Estimated by a model fitted to DFT

compound; functional; remark; work of separation [J/m²]
P-3m1 Ge2As2Te5(0001) on F-43m CdS(110); estimated r²SCAN+rVV10; -; 0.26
Pm-3m YbHg(110) on Pm-3m K3OI(100); estimated r²SCAN+rVV10; this method failed a lab check: work of separation; 1.32